Estimates, from a fitted model

For each compound: ML-estimated fundamental gap [electron-volts]; ML-estimated ΔH_f [eV/atom]; ML-estimated Debye temperature [K]; ML-estimated thermal conductivity κ [W/(m K)]
LiSbCdO4 = 3.4 -1.8 401 4.18
Rb2MgSi3S8 = 4.0 -1.2 253 1.03
Ba₂Hf₇O₁₆ = 5.2 -3.8 436 2.59
Lu₀.₁₈Er₀.₈₂VO₄ = 3.7 -3.2 417 6.5
Ce₀.₈Eu₀.₂AsS₄ = 2.0 -1.1 239 1.42
Ni0.5Ba0.5H2O2 = 3.5 -1.5 340 2.23
NaAgIn₀.₀₂C₁.₉₈ = 2.8 0.36 264 5.2
hexagonal ZnS₀.₇₅Se₀.₂₅ (P6₃mc) = 3.3 -1.0 320 7.6
GdKSe₂ = 3.1 -2.0 226 2.30
Ba₂Cu₀.₄Ca₀.₆P₂O₈ = 3.1 -3.0 379 2.19
Sr₂Sn₀.₂Si₀.₈O₄ = 5.3 -3.3 443 1.63
In₀.₆₇Ga₀.₃₃P = 1.7 -0.40 336 15.2
BeZnSi₂As₄ = 1.8 -0.26 404 21.1
KOsAsO₅ = 1.2 -1.5 316 3.04
Ba₂MgSi₂S₇ = 4.0 -1.6 266 1.08
Cs₂RbScI₆ = 3.0 -1.7 108 0.448
GeTeS = 1.6 -0.26 179 2.15
GaSb₀.₉₈As₀.₀₂ = 0.66 -0.22 272 19.2
triclinic Rb₂ZnS₄H₄O₁₆ (P1̄) = 6.9 -1.6 299 1.06
In2Sn3S3 = 0.8 -0.49 201 11.2
K₂Cd(SO₃)₂ = 5.3 -1.8 304 1.43
Cu2Sn0.4Si0.6S3 = 1.7 -0.51 317 1.43
Ce2SSe2 (P-3m1) = 1.6 -2.3 235 1.50
Cs₃Sb₁.₉Bi₀.₁Cl₉ = 2.9 -1.6 150 0.365
Zr0.96Ti0.04O2 = 4.8 -3.8 588 5.1
Ta₂PSe₁₀ = 1.3 -0.47 159 1.39
RbGaTe₂ = 1.7 -0.8 146 1.16
As₀.₆P₀.₄ = 0.21 -0.02 258 9.1
Eu0.25Ba0.75O = 2.2 -3.0 287 1.52
InSeIr = 0.66 -0.44 246 5.1
Zn0.1Pd0.9O = 0.75 -0.71 334 7.9
Li₀.₇₅Na₀.₂₅O₃V = 2.9 -2.4 423 2.22